Surrogate-model predictions

surrogate r2SCAN+rVV10 predicts that Ni3Ge(110) on VN(100) has a W_sep of 2.98 J/m^2.
surrogate r2SCAN+rVV10 gives MoGe2(100) on TaC(100) a W_sep of 1.72 J/m^2.
surrogate r2SCAN+rVV10 predicts that Ge(100) on MgGeAs2(001) has a W_sep of 1.45 J/m^2.
surrogate r2SCAN+rVV10 gives Ba3SnO(111) on Hf2S(0001) a W_sep of 2.17 J/m^2.
surrogate r2SCAN+rVV10 gives NiSi(001) on CaWO4(001) (remark: this method failed a lab check: work of separation) a W_sep of 0.75 J/m^2.
surrogate r2SCAN+rVV10 predicts that P63mc CdSe(11-20) on Ama2 Sr2GeSe4(010) has a W_sep of 0.47 J/m^2.
surrogate r2SCAN+rVV10 gives LiGa(100) on BiF3(010) (remark: this method failed a lab check: work of separation) a W_sep of 0.99 J/m^2.
surrogate r2SCAN+rVV10 gives ZrB12(100) on Cu3Au(110) a W_sep of 3.65 J/m^2.
surrogate r2SCAN+rVV10 predicts that Ag(110) on LiB3O5(100) (remark: this method failed a lab check: work of separation) has a W_sep of 0.65 J/m^2.
surrogate r2SCAN+rVV10 gives Ir2Si(001) on Cu2ZnSnS4(001) (remark: this method failed a lab check: work of separation) a W_sep of 1.94 J/m^2.
surrogate r2SCAN+rVV10 gives Pmmn Cu3Sn(001) on Cmcm ScGe(111) a W_sep of 1.5 J/m^2.
surrogate r2SCAN+rVV10 predicts that Mg(0001) on NaF(100) (remark: this method failed a lab check: work of separation) has a W_sep of 0.23 J/m^2.
surrogate r2SCAN+rVV10 predicts that the Y(0001)/β-YF3-type YF3(001) interface (remark: this method failed a lab check: a work of adhesion's change between two substrates) has a W_sep of 1.27 J/m^2.
surrogate r2SCAN+rVV10 predicts that Nb2GaC(0001) on hexagonal C(0001) has a W_sep of 1.29 J/m^2.
surrogate r2SCAN+rVV10 gives CsO(010) on cubic CdS(111)A a W_sep of 0.68 J/m^2.
surrogate r2SCAN+rVV10 predicts that Ni3Si(100) on MgMoN2(0001) (remark: this method failed a lab check: work of separation) has a W_sep of 2.51 J/m^2.
surrogate r2SCAN+rVV10 gives La(001) on Ti-ended Ti2AlC(0001) (211 MAX structure) (remark: this method has passed no lab check, and failed one on pairs that react) a W_sep of 2.52 J/m^2.
surrogate r2SCAN+rVV10 gives Ba3As2O8(01-12) on Ge(100) a W_sep of 0.68 J/m^2.
surrogate r2SCAN+rVV10 gives the K(110)/ζ-Fe2N-type V2C(110) interface (remark: this method has passed no lab check, and failed one on pairs that react) a W_sep of 1.02 J/m^2.
surrogate r2SCAN+rVV10 predicts that P-6m2 NbN(10-12) on R-3m AgScO2(11-20) (remark: this method failed a lab check: work of separation) has a W_sep of 2.77 J/m^2.
surrogate r2SCAN+rVV10 predicts that YF3(010) on cubic CuI(100) has a W_sep of 0.22 J/m^2.
surrogate r2SCAN+rVV10 predicts that FeAl6(100) on AgInS2(101) (remark: this method failed a lab check: work of separation) has a W_sep of 1.41 J/m^2.
surrogate r2SCAN+rVV10 predicts that LaGa2(10-12) on Na(110) has a W_sep of 1.16 J/m^2.
surrogate r2SCAN+rVV10 gives I4/mmm SrGa4(103) on P63/mmc Cr2AlC(10-10) a W_sep of 1.66 J/m^2.
surrogate r2SCAN+rVV10 predicts that P42/mnm SnO2(100) on P-6m2 GaSe(0001) has a W_sep of 0.33 J/m^2.
surrogate r2SCAN+rVV10 gives I4/mcm Ir3Si(001) on R3m NiS(11-20) a W_sep of 2.71 J/m^2.
surrogate r2SCAN+rVV10 gives Cmcm ZrSi(111) on P4/mmm SrNb4O6(001) a W_sep of 1.3 J/m^2.
surrogate r2SCAN+rVV10 gives K3Sb(10-10) on Cs2GeF6(111) a W_sep of 0.34 J/m^2.
surrogate r2SCAN+rVV10 predicts that Hf2Ge(211) on Lu(10-11) has a W_sep of 3.04 J/m^2.
surrogate r2SCAN+rVV10 predicts that CuAu(101) on Ti2GaN(0001) has a W_sep of 4.12 J/m^2.
surrogate r2SCAN+rVV10 predicts that Si(100) on CaZnF4(001) has a W_sep of 1 J/m^2.
surrogate r2SCAN+rVV10 predicts that HoMg(100) on RhSi(110) has a W_sep of 3.32 J/m^2.